Rough figures, taken from calculations and perturbed at random

approximate hybrid DFT (HSE06) gives the gallium-tin pair (Ga(Si)–Sn(Si)) in Si-I (remark: Ga_Si–Sn_Si(+1) may not be converged) a binding energy ((Ga(Si)–Sn(Si)) (q = +1) from Ga(Si) (q = -1) + Sn(Si) (q = 0) + 2 h⁺, isolated defects minus complex) of -0.23 eV. approximate hybrid DFT (HSE06) predicts that the strontium-tantalum pair (Sr(Hf)–Ta(Hf)) in o-HfO2 [Pca2_1, orthorhombic] (remark: some electrons of Sr_Hf–Ta_Hf(-5) may be the host's own; Sr_Hf–Ta_Hf(-5) may not be converged; some electrons of Sr_Hf–Ta_Hf(-6) may be the host's own; Sr_Hf–Ta_Hf(-6) may not be converged) has a trap level E_t − E_v (-5/-6) of 5.85 eV. approximate DFT (r2SCAN) predicts that diffusion of interstitial hafnium in Al2O3 [R-3c, rhombohedral] (corundum, q = +4) (remark: 1 of the search's elastic bands or relaxations gave no result, which could hide a lower path) has a ΔE_m for 3D migration of 3.91 eV. approximate hybrid DFT (HSE06) gives As on N's site next to As on N's site in wurtzite GaN [P63mc] a binding energy (Fermi level at the conduction band minimum, isolated defects minus complex) of 0 eV. approximate hybrid DFT (HSE06) gives the carbon-fluorine pair (C(O)–F(i)) in monoclinic ZrO2 (remark: C_O–F_i(+2) can rearrange into a lower defect; C_O–F_i can rearrange into a lower defect; F_i can rearrange into a lower defect) a binding energy ((C(O)–F(i)) (q = +2) from C(O) (q = +3) + F(i) (q = -1), isolated defects minus complex) of 2.23 eV.